Surrogate-model predictions

At the ML-r²SCAN+rVV10 level, orthorhombic ScAlN2(100) [wurtzite (11-20)] on top of rhombohedral CaPdF6(01-12) shows a work of separation of 2.78 J/m^2.
According to ML-r²SCAN+rVV10, Cu3Au-type HfIr3(100) on top of orthorhombic InGaN2(010) [wurtzite (10-10)] (remark: this method failed a lab check: work of separation) has a work of separation of 3.11 J/m^2.
According to ML-r²SCAN+rVV10, CrSi2-type TaGe2(10-11) on top of hexagonal LaZn5(0001) has a work of separation of 2.52 J/m^2.
According to ML-r²SCAN+rVV10, tetragonal KInTe2(100) on top of tetragonal Ba4As2O(110) has a work of separation of 0.4 J/m^2.
According to ML-r²SCAN+rVV10, P63/mmc Ru(10-11) on Fd-3m YNi2(111) has a work of separation of 3.99 J/m^2.
At the ML-r²SCAN+rVV10 level, a Ga(010) coating on PtCoO2(11−20) (remark: this method has passed no lab check, and failed one on pairs that react) shows a work of separation of 2.54 J/m^2.
At the ML-r²SCAN+rVV10 level, P4/nmm SrHCl(001) on P63mc CdS(10-10) shows a work of separation of 0.35 J/m^2.
According to ML-r²SCAN+rVV10, orthorhombic ZrSi(010) on top of orthorhombic perovskite SrNbO3(010) has a work of separation of 1.76 J/m^2.
At the ML-r²SCAN+rVV10 level, a Li(110) coating on Ta-terminated Ta2N(10−11) (remark: this method has passed no lab check, and failed one on pairs that react) shows a work of separation of 2.55 J/m^2.
According to ML-r²SCAN+rVV10, β-Ta2N(10-10) on top of orthorhombic Pd2B(010) has a work of separation of 3.19 J/m^2.
At the ML-r²SCAN+rVV10 level, cubic Laves phase LuIr2(100) on top of half-Heusler NbFeSb(100) (remark: this method failed a lab check: work of separation) shows a work of separation of 3.38 J/m^2.
According to ML-r²SCAN+rVV10, cubic HgF2(100) on top of cubic LiBr(100) has a work of separation of 1.03 J/m^2.